{"compound": "Ni5ScSe2", "space_group": "I4/mmm", "method": "ML-r2SCAN+rVV10", "remark": "probably metallic, and in good metals electrons carry most of the heat", "minimum lattice contribution to the thermal conductivity [W m⁻¹ K⁻¹]": 0.777}